Predictions of a model fitted to DFT for materials that may not exist:

With ML-r²SCAN, we obtain for the Vac_Ag (q = 0) defect in AcAgSn (P6_3mc, hexagonal) (in the silver-rich limit) an E_form of 0.7 eV.

Calculations on the Vac_Se (q = 0) defect in AlBe2CuSe4 (I-4, tetragonal) (in the selenium-rich limit) with ML-r²SCAN yield an E_form of 3.9 eV.

Calculations on the Vac_As (q = 0) defect in As4Ca3Pd3Si3U2 (P4/nmm, tetragonal) (in the arsenic-rich limit) with ML-r²SCAN yield an E_form of 2.2 eV.

Calculations on the Vac_Cd (q = 0) defect in Ca2CdO3 (P-3m1, trigonal) (in the cadmium-rich limit) with ML-r²SCAN yield an E_form of 5.3 eV.

Calculations on a neutral In vacancy in NbInFe2Co2O10 (P-1) (In-rich) with ML-r²SCAN yield an E_form of 6.9 eV.

Calculations on a neutral Si vacancy in Si(SO4)2 (C2/c) (Si-rich) with ML-r²SCAN+rVV10 yield an E_form of 13.4 eV.

Calculations on a neutral Ti vacancy in Ti3NbIn2 (Cmmm) (Ti-rich) with ML-r²SCAN yield an E_form of 1.8 eV.

Calculations on a neutral K vacancy in KNpO3 (Pnma) (K-rich) with ML-r²SCAN yield an E_form of 3.6 eV.